Neural-network predictions for known or invented materials (not simulated directly):

Within ML-r2SCAN+U, Zn2FeWO6 in P-3 (at 300 K) is found to have a lattice thermal conductivity without isotope scattering of 2.77 W m-1 K-1.